Surrogate-model predictions

At the ML-r2SCAN level, the nitrogen–vacancy pair moving on the silicon sublattice in CSi (P6₃mc) (4H, neutral charge state) shows a migration barrier of 6.22 eV.
According to surrogate HSE06, phosphorus interstitial migration in SeZn (F-43m) (zinc-blende, 5+ charge state) has a migration barrier of 2.36 eV.
According to ML-estimated HSE06, tungsten interstitial migration in GeO₂ (P3₁21) (α-quartz, 6+ charge state) has a migration barrier of 1.71 eV.
At the ML-r2SCAN level, the copper–vacancy pair moving on the carbon sublattice in CTa (Fm-3m) (rock-salt) shows a migration barrier of 4.11 eV.